Estimated by a model fitted to DFT

Na(110) on NbN(001) (rock salt structure); ML-r2SCAN+rVV10 (remark: this method has passed no lab check, and failed one on pairs that react); work of separation W_sep 0.76 J/m²
V3B2(110) [P4/mbm]/PdTe(10-10) [P63/mmc]; ML-r2SCAN+rVV10; work of separation W_sep 3.38 J/m²
C2/m Nb6C5(021) on Cmcm YGe(010); ML-r2SCAN+rVV10; work of separation W_sep 2.46 J/m²
SrO2(001) [I4/mmm]/K3OI(100) [Pm-3m]; ML-r2SCAN+rVV10; work of separation W_sep 0.56 J/m²
Pbcn Mo2C(010) on P6/mmm LaZn5(11-21); ML-r2SCAN+rVV10; work of separation W_sep 3.43 J/m²
AlN(11-20) [P63mc]/Ba3SiO5(001) [I4/mcm]; ML-r2SCAN+rVV10; work of separation W_sep 1.34 J/m²
InAs(110) [F-43m]/GaF3(10-14) [R-3c]; ML-r2SCAN+rVV10; work of separation W_sep 0.75 J/m²
Fm-3m Rh(110) on I41/amd Mo2N(101); ML-r2SCAN+rVV10; work of separation W_sep 5.61 J/m²
Ce(111) coating on A-type sesquioxide-type La2O3(0001); ML-r2SCAN+rVV10 (remark: this method failed a lab check: a work of adhesion's change between two substrates); work of separation W_sep 1.28 J/m²
Pm-3m TiIr3(100) on Pbam Bi2Al4O9(010); ML-r2SCAN+rVV10 (remark: this method failed a lab check: work of separation); work of separation W_sep 1.29 J/m²
BaSiF6(11-20) [R-3m]/CuAlS2(101) [I-42d]; ML-r2SCAN+rVV10; work of separation W_sep 0.42 J/m²
Y4C5(100) [Pbam]/MnIr(110) [P4/mmm]; ML-r2SCAN+rVV10; work of separation W_sep 2.42 J/m²